Neural-network predictions:

| formula | method | remark | result |
|---|---|---|---|
| interface of In0.8125Al0.1875As0.875P0.125 with ZnTe0.1875Se0.8125 on a (001) Si0.03Ge0.97 substrate | ML-HSE06 with spin–orbit coupling | this method failed a lab check | conduction-band edge of ZnSe0.8125Te0.1875 above that of In0.8125Al0.1875As0.875P0.125 0.5 eV |
| interface of MgSe0.625Te0.375 with Zn0.4375Cd0.5625S0.6875Te0.3125 on a (001) InP substrate | ML-HSE06 with spin–orbit coupling | this method failed a lab check | conduction-band edge of Zn0.4375Cd0.5625S0.6875Te0.3125 above that of MgTe0.375Se0.625 -1.0 eV |
| interface of Si0.59375Ge0.3125Sn0.09375 with Ge0.5625Si0.4375 on a (001) Si substrate | ML-HSE06 with spin–orbit coupling | this method failed a lab check | conduction-band edge of Si0.4375Ge0.5625 above that of Si0.59375Ge0.3125Sn0.09375 0.1 eV |
| interface of GaSb with In0.75Al0.25As0.9375Sb0.0625 on a (110) In0.1875Al0.8125As substrate | ML-HSE06 with spin–orbit coupling | this method failed a lab check | conduction-band edge of In0.75Al0.25As0.9375Sb0.0625 above that of GaSb -0.3 eV |
| interface of In0.1875Al0.25Ga0.5625As0.375P0.625 with Al0.25In0.75P on a (110) GaAs substrate | ML-HSE06 with spin–orbit coupling | this method failed a lab check | conduction-band edge of In0.75Al0.25P above that of In0.1875Al0.25Ga0.5625As0.375P0.625 -0.1 eV |
| interface of Ga0.5Al0.5P with CdTe on a (001) GaAs substrate | ML-HSE06 with spin–orbit coupling | this method failed a lab check | conduction-band edge of CdTe above that of Al0.5Ga0.5P -0.1 eV |
| GaAs0.625Sb0.375/AlAs on InP(001) | ML-HSE06 with spin–orbit coupling | this method failed a lab check | conduction-band edge of AlAs above that of GaAs0.625Sb0.375 0.2 eV |
| interface of InSb0.25As0.75 with GaSb on a (001) InAs substrate | ML-HSE06 with spin–orbit coupling | this method failed a lab check | conduction-band edge of GaSb above that of InAs0.75Sb0.25 0.8 eV |
| interface of Zn0.75Mg0.25O with In0.25Al0.125Ga0.625N on a (10−10) ZnO substrate | ML-HSE06 with spin–orbit coupling | this method failed a lab check | conduction-band edge of In0.25Al0.125Ga0.625N above that of Mg0.25Zn0.75O -0.5 eV |
| CdSe0.125Te0.875/Cd0.5625Mg0.4375Te on CdTe(001) | ML-HSE06 with spin–orbit coupling | this method failed a lab check | conduction-band edge of Cd0.5625Mg0.4375Te above that of CdSe0.125Te0.875 0.6 eV |
| interface of Ga0.5Al0.5P with GaSb0.5625As0.4375 on a (110) AlAs0.1875P0.8125 substrate | ML-HSE06 with spin–orbit coupling | this method failed a lab check | conduction-band edge of GaAs0.4375Sb0.5625 above that of Al0.5Ga0.5P -0.2 eV |
| interface of In0.0625Al0.875Ga0.0625P with In0.375Al0.625As0.25P0.75 on a (001) GaAs0.625P0.375 substrate | ML-HSE06 with spin–orbit coupling | this method failed a lab check | conduction-band edge of In0.375Al0.625As0.25P0.75 above that of In0.0625Al0.875Ga0.0625P 0.3 eV |